Approximate values from a learned model for possibly hypothetical materials (not simulated directly):

Calculations on the (101) ZnRb3F5 surface (I4/mcm, No. 140) with ML-DFT (r2SCAN) yield an ionization potential of 6.0 eV.
Calculations on the (101) In2Ba3P4 surface (C2/c, No. 15) with ML-r2SCAN+rVV10 yield an ionization potential of 3.7 eV.
Calculations on the (01-11) surface of NaHf4Ag3Au4O12 (P3) with ML-r2SCAN+U yield an ionization potential of 5.3 eV.
Calculations on the (10-1) surface of C4H4N8O2 (P21/c) with ML-r2SCAN+rVV10 yield an ionization potential of 6.8 eV.
With ML-DFT (r2SCAN), we obtain for the (010) ThBaNa2F8 surface (C2, No. 5) an ionization potential of 8.2 eV.
With ML-DFT (r2SCAN), we obtain for the (101) TaIrRa2O6 surface (P21/c, No. 14) an ionization potential of 3.0 eV.
Calculations on the (0001) surface of CdAg2SnS4 (P3121) with ML-DFT (r2SCAN) yield an ionization potential of 5.6 eV.
With ML-r2SCAN+U+rVV10, we obtain for the (102) Tc5Mg3Na2O10 surface (P-1, No. 2) an ionization potential of 3.6 eV.